Throughout this document, values are a machine-learned model's estimates of what the named functional would produce, not calculations or measurements. Some random noise has been added.

Going by surrogate HSE06, the binding energy (positive if they attract) (between neutral defects) for substitutional tantalum adjacent to platinum in an interstitial position in Si-I should be 2.4 eV.
Within surrogate r²SCAN, the best-site segregation energy (interface minus semiconductor interior) for an interface between a-TiO2 and Si (001) containing As at a site normally held by Si (remark: an idealized interface; a learned potential made the glass) comes to about -0.41 eV.
If you need the interface segregation energy (referenced to the dopant inside the semiconductor, negative if the best interface site attracts it) for substitutional P at the interface between a-Hf0.5Zr0.5O1.45N0.36 and Si (001) (remark: an idealized interface; a learned potential made the glass), surrogate r²SCAN gives -0.9 eV.
The surrogate r²SCAN value of the dopant segregation energy (best interface site relative to the semiconductor interior, negative if the interface is preferred) for an interstitial Ag atom placed at the a-ScTaO4-on-SiGe (001) interface (remark: an idealized interface; a learned potential made the glass) is -1.8 eV.
The surrogate HSE06 prediction for the pair binding energy (neutral defects, isolated defects minus complex) of vanadium on Ge's site next to interstitial Na in zinc-blende SiGe (F-43m, an ordered alloy) is about 1.05 eV.
The surrogate HSE06 value of the binding energy (positive if they attract) (between neutral defects) for a substitutional W impurity at the Si site adjacent to an interstitial Pd atom in zinc blende Si₀.₅Ge₀.₅ (chemically ordered alloy) is 2.8 eV.
Next is the Zr3Ga2/Si (001) heterointerface hosting one Hf atom in an interstitial position (remark: an idealized interface), where surrogate r²SCAN puts the interfacial dopant segregation energy at -1.60 eV.
With exchange and correlation described by surrogate HSE06, the association energy (energy released on pairing) for neutral pair from neutral constituents for Mg on Si's site next to P on O's site in α-quartz SiO2 (P3221) is 4.79 eV.
Question: For the Vac_Ga–Y_In pair in CuAu-type In0.5Ga0.5As (long-range-ordered alloy), what is the binding energy of the complex (neutral pair from neutral constituents, positive = bound) in surrogate HSE06? Answer: 0.23 eV.
This section concerns the sulfur–carbon complex (S$_\text{As}$–C$_\text{i}$) in gallium arsenide, whose complex binding energy for neutral pair from neutral constituents (isolated defects minus complex) in surrogate HSE06 is 1.8 eV.
Checked the surrogate r²SCAN relaxed film-substrate work of separation for the Pt (111)/B-terminated TiB2 (0001) interface after the addition of N at 0.44 monolayer coverage (remark: not checked against measurements) and got about 1.8 J/m2.
The surrogate r2SCAN+rVV10 result for the relaxed separation work of WB (112) covered first with 2.6 atoms/nm² of Al and then with TiN (001) (remark: this method has passed no lab check, and failed one on pairs that react) is 1.5 J/m2.
Question: For the defect in diamond cubic Si (Fd-3m) made by adding an interstitial Mn atom to the C2V cluster (remark: all defects neutral), what is the interstitial-to-cluster binding energy in surrogate HSE06? Answer: 3.8 eV.
Going by surrogate HSE06, the association energy for neutral pair from neutral constituents (energy cost of separating the pair) for the Sb–Cr complex (Sb_Si–Cr_i) in zinc blende SiGe (ordered mixed crystal) should be about -0.1 eV.
Surrogate r²SCAN work of separation (relaxed separated slabs minus the joined interface, per unit area, with the impurity on its preferred side) for Ni (001) on MgO (001) with 1.4e15 atoms/cm² of B trapped beneath the film (remark: not checked against measurements): 1.20 J/m2.
The surrogate r2SCAN+rVV10 prediction for the relaxed separation work of ZrSiO4 (100) coated with Ir (001), with O at a coverage of 2/3 ML at the boundary (remark: this method failed a lab check: a work of adhesion's change between two substrates) is 0.76 J/m2.
